ML estimates for possibly hypothetical materials.

## GeLu2O5 (space group P21/c), nickel interstitial defect
an ML model of the study of a defect (r²SCAN, against HSE06's band edges) results
remark: further charges may be stable
E_f(defect) at EF = (EV + EC)/2 for the most favorable chemical potentials: 2.13 eV

## PbS2Zn (space group Pna21), sulfur monovacancy, growth conditions giving the lowest defect formation energy
ML-r²SCAN+rVV10 with HSE06 band edges results
remark: further charges may be stable
formation energy with the Fermi level at midgap: 1.46 eV

## Hg3S4Zn (space group P-43m), sulfur self-interstitial, growth conditions giving the lowest defect formation energy
ML-r²SCAN+rVV10 with HSE06 band edges results
remark: further charges may be stable
formation energy with the Fermi level at midgap: 1.30 eV

## Ge2HfN4 (space group P4122), nitrogen monovacancy, growth conditions giving the lowest defect formation energy
ML-r²SCAN with HSE06 band edges results
remark: further charges may be stable
formation energy with the Fermi level at midgap: 0.53 eV

## Ga2Te3 (space group Cc), Te on Ga's site, in the growth that favours it most
ML-r²SCAN with HSE06 band edges results
remark: further charges may be stable
formation energy with the Fermi level at midgap: 1.17 eV

## tungsten telluride (WTe2) (space group P63/mmc), substitutional tantalum impurity at the tungsten site, growth conditions giving the lowest defect formation energy
ML-r²SCAN+rVV10 with HSE06 band edges results
remark: further charges may be stable
formation energy with the Fermi level at midgap: -0.16 eV

## platinum(IV) sulfide (PtS2) (space group Pbca), platinum monovacancy, growth conditions giving the lowest defect formation energy
ML-r²SCAN+rVV10 with HSE06 band edges results
remark: further charges may be stable
formation energy with the Fermi level at midgap: 1.59 eV

## BeSe4Zn3 (space group P-43m), substitutional titanium impurity at the zinc site
an ML model of the study of a defect (r²SCAN, against HSE06's band edges) results
remark: further charges may be stable
E_f(defect) at EF = (EV + EC)/2 for the most favorable chemical potentials: 1.29 eV